Surrogate-model predictions

Within surrogate r2SCAN+rVV10, P63/m Si3N4(10-10) on Fm-3m SnTe(111) is found to have an ideal work of separation of 1.19 J/m^2.
an In (101) [I4/mmm]/Sc3InN (110) [Pm-3m] stack was studied in surrogate r2SCAN+rVV10, where its ideal work of separation equals 1.84 J/m^2.
Within surrogate r2SCAN+rVV10, Pm-3m ZrIr3(100) on Pc Ag2ZnSiO4(010) (remark: this method failed a lab check: work of separation) is found to have an ideal work of separation of 2.77 J/m^2.
Within surrogate r2SCAN+rVV10, a Pd3Te2 (021) [Cmcm]/W (111) [Im-3m] stack is found to have an ideal work of separation of 3.83 J/m^2.